Formula	Space group	Case	Theory	Formation enthalpy [eV]
Hf-Ir-In compound Hf2IrIn	P4/mmm, no. 123	neutral Hf-site vacancy, in the hafnium-rich limit	ML-DFT (r2SCAN)	1.31
Po3V7O20	C2/c, no. 15	neutral O-site vacancy, in the oxygen-rich limit	ML-DFT (r2SCAN)	2.67
LiBaSbS3	Pbam	neutral S vacancy, S-rich	ML-r2SCAN+rVV10	1.95
Hf4SnC2Te	P-6m2, no. 187	neutral Te-site vacancy, in the tellurium-rich limit	ML-DFT (r2SCAN)	2.37
Y2Se2S	Cmcm, no. 63	neutral Y-site vacancy, in the yttrium-rich limit	ML-r2SCAN+rVV10	7.64
ZnV3O8	Iba2	neutral Zn vacancy, Zn-rich	ML-r2SCAN+U	3.81
In3GeLi	Pnma, no. 62	neutral Li-site vacancy, in the lithium-rich limit	ML-DFT (r2SCAN)	0.98
Nd2TiO5 (neodymium titanium oxide)	P2_1/c, no. 14	neutral Nd-site vacancy, in the neodymium-rich limit	ML-DFT (r2SCAN)	13.10
Bi2Te2Se	R-3m, no. 166	neutral Se-site vacancy, in the selenium-rich limit	ML-r2SCAN+rVV10	2.36
Al-Pd compound Al2Pd3	Immm, no. 71	neutral Al-site vacancy, in the aluminum-rich limit	ML-DFT (r2SCAN)	1.95
Cu2PtOSe2	Imm2, no. 44	neutral Cu-site vacancy, in the copper-rich limit	ML-DFT (r2SCAN)	0.48
La-Co-Cu compound La8CoCu2	C2/m, no. 12	neutral Cu-site vacancy, in the copper-rich limit	ML-DFT (r2SCAN)	0.56
Sr-Pt-Pd compound Sr2Pt4Pd3	Cmce, no. 64	neutral Sr-site vacancy, in the strontium-rich limit	ML-DFT (r2SCAN)	4.16
RuPtGa2	P4/mmm	neutral Ru vacancy, Ru-rich	ML-DFT (r2SCAN)	0.17
Ti-Cr compound TiCr5	Cmmm, no. 65	neutral Cr-site vacancy, in the chromium-rich limit	ML-DFT (r2SCAN)	2.16
CsSmSiS4	P2_12_12_1, no. 19	neutral S-site vacancy, in the sulfur-rich limit	ML-r2SCAN+rVV10	2.90